Predictions of a model fitted to DFT for possibly hypothetical materials (not simulated directly)

Fm-3m CaS(100)/F-43m SiGe(110) junction by ML-r²SCAN+rVV10 (remark: this method failed a lab check) => work of separation 0.49 J/m²
Fd-3m MgCu2(111) on Fm-3m Ni(111) by ML-r²SCAN+rVV10 (remark: this method failed a lab check) => work of separation 3.76 J/m²